A fitted model's guesses (not first-principles results).

compound  symmetry  theory  volume-normalised absorption cross-section of a small spherical particle in water over 400–700 nm [μm²/μm³]
La₂MnZn₃  P3̄m1, no. 164  ML-DFT (r2SCAN)  18.2